Surrogate-model predictions

Q: What does surrogate r²SCAN+rVV10 give for cubic CoAl(100) deposited on bcc Cr(100)?
A: The work of interfacial separation is 5.2 J m⁻².

Q: What does surrogate r²SCAN+rVV10 give for P213 RuSi(110) on Fm-3m Na2Se(110)?
A: The work of interfacial separation is 1.1 J m⁻².